Machine-learning estimates, not calculations

Fm-3m NaCl(100) on P4/nmm SrHCl(001) | ML-estimated r2SCAN+rVV10 | work of separation: 0.55 J/m²
tetragonal FeF2 (110)/cubic BP (100) stack | ML-estimated r2SCAN+rVV10 | work of separation: 1.18 J/m²
Fm-3m HfC(100) on F-43m LiAlGe(110) | ML-estimated r2SCAN+rVV10 (remark: this method failed a lab check: work of separation) | work of separation: 1.4 J/m²
rhombohedral Y2C (10-14)/orthorhombic HfSi2 (010) stack | ML-estimated r2SCAN+rVV10 | work of separation: 3.56 J/m²
cubic Ni3Ge (111)/cubic InAs (111)A stack | ML-estimated r2SCAN+rVV10 (remark: this method failed a lab check: work of separation) | work of separation: 1.73 J/m²
rhombohedral Ti5Al2C3 (0001)/cubic C (111) stack | ML-estimated r2SCAN+rVV10 (remark: this method failed a lab check: work of separation) | work of separation: 7.01 J/m²
cubic AuZn (110)/C15 NdMg2 (100) stack | ML-estimated r2SCAN+rVV10 | work of separation: 2.36 J/m²
orthorhombic Pd3S (001)/monoclinic As2Se3 (010) stack | ML-estimated r2SCAN+rVV10 (remark: this method failed a lab check: work of separation) | work of separation: 1.31 J/m²
cubic NiAl (110)/AlB2-type YSi2 (11-20) stack | ML-estimated r2SCAN+rVV10 | work of separation: 2.11 J/m²
P6/mmm ZrB2(10-11) on Pm-3m TbZn(110) | ML-estimated r2SCAN+rVV10 | work of separation: 2.8 J/m²
rhombohedral KDyS2 (10-14)/cubic Mg2Sn (110) stack | ML-estimated r2SCAN+rVV10 | work of separation: 0.75 J/m²
Fm-3m LiBr(100) on Fm-3m NaBr(100) | ML-estimated r2SCAN+rVV10 | work of separation: 0.18 J/m²
Fm-3m Rh2P(110) on P63/mmc Mg(0001) | ML-estimated r2SCAN+rVV10 | work of separation: 2.7 J/m²
tetragonal InBi (001)/tetragonal TaAs (001) stack | ML-estimated r2SCAN+rVV10 | work of separation: 1.77 J/m²
orthorhombic Nb2B3 (010)/trigonal Li2ZrF6 (10-11) stack | ML-estimated r2SCAN+rVV10 (remark: this method failed a lab check: work of separation) | work of separation: 0.45 J/m²
cubic ZnGa2O4 (100)/delafossite CuCrO2 (1-102) stack | ML-estimated r2SCAN+rVV10 | work of separation: 2.14 J/m²
cubic FeNi3 (111)/trigonal CaMg2Bi2 (0001) stack | ML-estimated r2SCAN+rVV10 (remark: this method failed a lab check: work of separation) | work of separation: 1.77 J/m²
hexagonal Zr5Si3 (10-10)/cubic Ba3SnO (110) stack | ML-estimated r2SCAN+rVV10 | work of separation: 1.44 J/m²
monoclinic CuAl (11-2)/monoclinic TiO (201) stack | ML-estimated r2SCAN+rVV10 | work of separation: 2.27 J/m²
orthorhombic Si2N2O (110)/rhombohedral ZnTiO3 (10-14) stack | ML-estimated r2SCAN+rVV10 | work of separation: 1.73 J/m²
I4/mmm In(001) on Pmn21 Cu2MgSiSe4(010) | ML-estimated r2SCAN+rVV10 (remark: this method failed a lab check: work of separation) | work of separation: 0.45 J/m²
orthorhombic W2C (010)/rhombohedral Cs2O (0001) stack | ML-estimated r2SCAN+rVV10 (remark: this method failed a lab check: work of separation) | work of separation: 0.74 J/m²
monoclinic Nb2Se (001)/orthorhombic W2C (111) stack | ML-estimated r2SCAN+rVV10 | work of separation: 2.62 J/m²
cubic CoAl (110)/tetragonal MnO2 (110) stack | ML-estimated r2SCAN+rVV10 (remark: this method failed a lab check: work of separation) | work of separation: 2.4 J/m²